Estimates for ideal, clean interfaces

ML-predicted r²SCAN+rVV10 gives Pm-3m Ni3Ge(100) on Fm-3m Au(111) a work of separation W_sep of 3.68 J/m².

ML-predicted r²SCAN+rVV10 gives a film of HfGe2(021) [Cmcm] on Yb(110) [Fm-3m] a work of separation W_sep of 2.27 J/m².

ML-predicted r²SCAN+rVV10 predicts that the Y(0001)/B-terminated YB2(0001) interface (remark: this method has passed no lab check, and failed one on pairs that react) has a work of separation W_sep of 5.33 J/m².

ML-predicted r²SCAN+rVV10 predicts that I4/mcm W2B(101) on Fm-3m Al(100) has a work of separation W_sep of 4.3 J/m².

ML-predicted r²SCAN+rVV10 gives Fm-3m Ir(110) on Fm-3m Li3Sb(110) (remark: this method failed a lab check: work of separation) a work of separation W_sep of 2.99 J/m².

ML-predicted r²SCAN+rVV10 gives R-3c InF3(01-12) on Fm-3m Li2O(111) a work of separation W_sep of 0.49 J/m².

ML-predicted r²SCAN+rVV10 gives P-3m1 MgBr2(0001) on F-43m ZnSe(100) a work of separation W_sep of 0.19 J/m².

ML-predicted r²SCAN+rVV10 predicts that P63/mmc Zr2N2S(0001) on 6H SiC(0001)B has a work of separation W_sep of 1.73 J/m².

ML-predicted r²SCAN+rVV10 predicts that a film of TaSb2(10-1) [C2/m] on MgWO4(110) [P2/c] (remark: this method failed a lab check: work of separation) has a work of separation W_sep of 0.49 J/m².

ML-predicted r²SCAN+rVV10 gives a film of PdHg(110) [P4/mmm] on BaZnO2(10-10) [P3121] (remark: this method failed a lab check: work of separation) a work of separation W_sep of 0.95 J/m².

ML-predicted r²SCAN+rVV10 gives a film of PtSi(101) [Pnma] on KN3(112) [I4/mcm] (remark: this method failed a lab check: work of separation) a work of separation W_sep of 0.54 J/m².

ML-predicted r²SCAN+rVV10 predicts that a film of Pt(111) [Fm-3m] on Ba5Ta4O15(0001) [P-3m1] (remark: this method failed a lab check: work of separation) has a work of separation W_sep of 0.71 J/m².

ML-predicted r²SCAN+rVV10 predicts that R-3c LaCuO3(01-12) on I-42d CuBSe2(101) (remark: this method failed a lab check: work of separation) has a work of separation W_sep of 1.42 J/m².

ML-predicted r²SCAN+rVV10 predicts that the Mg(0001)/BaO-terminated BaZrO3(001) interface (remark: this method failed a lab check: a work of adhesion's change between two substrates) has a work of separation W_sep of 0.6 J/m².

ML-predicted r²SCAN+rVV10 predicts that Pm-3n Mo3Ga(110) on P41212 SiO2(100) (remark: this method failed a lab check: work of separation) has a work of separation W_sep of 3.12 J/m².

ML-predicted r²SCAN+rVV10 gives I4/mmm TiGa3(112) on P4/mmm CoPt(101) a work of separation W_sep of 3.88 J/m².